Estimates, from a fitted model

Columns: ML-estimated band gap [eV]; ML-estimated high-frequency dielectric constant; ML-estimated volume per atom [Å³]; ML-estimated bulk modulus B [GPa]
Rb0.95H0.05TaO3 | 3.51 4.6 13.49 159
WSeTe | 1.09 14 22.8 48.1
BaYSi3.92C0.08N7 | 4.90 4.7 12.03 176
H<sub>2</sub>Te (tellane) | 3.23 4.3 20.9 8.0
BiC<sub>2</sub>Br<sub>8</sub>Cl<sub>3</sub> | 2.85 4.0 31.0 10.1
ZnAg<sub>2</sub>SnTe<sub>4</sub> | 0.78 10 31.1 39.4
Ba3Sc6PbSe13 [P21/m] | 1.49 7.6 25.8 56
Sr4Sb3O8Cl | 3.41 3.6 18.76 47.6
LiGaSi<sub>4</sub>Se<sub>8</sub>S<sub>2</sub> | 2.84 5.2 25.3 26.1
ordered Cd<sub>0.125</sub>Hg<sub>0.875</sub>Se | 0.57 11 28.1 54
Cs6CdSe4 | 2.72 3.8 41.9 15.7
TlGa<sub>0.25</sub>In<sub>0.75</sub>Te<sub>2</sub> | 0.85 11 31.9 21.1
Na2In2SiS5.1Se0.9 | 3.14 4.4 25.2 26.1
Tl0.5Na0.5F | 4.58 2.9 17.35 33.2
BeSnP<sub>2</sub> | 1.63 9 19.68 80
BaBi<sub>2</sub>O<sub>4</sub> [Pnma, orthorhombic] | 3.01 4.8 19.07 28.6
CuGeInS [R3m, rhombohedral] | 0.92 12 20.2 67
SrClBr | 6.66 3.2 28.6 34.9
KSrSb | 1.24 6.9 38.0 25.3
CuIn<sub>0.93</sub>Ga<sub>0.07</sub>Se<sub>2</sub> | 1.05 8 24.1 57
Al<sub>0.9</sub>Ga<sub>0.1</sub>CuS<sub>2</sub> | 3.28 5.5 18.49 96
Cd<sub>8</sub>B<sub>5</sub>HO<sub>15</sub> | 3.37 3.3 11.54 106
Zn<sub>2</sub>GaCuSe<sub>4</sub> | 1.78 6.8 22.2 66
Pd<sub>3</sub>Nb<sub>2</sub>Se<sub>11</sub>Sb | 0.87 12 23.5 30.6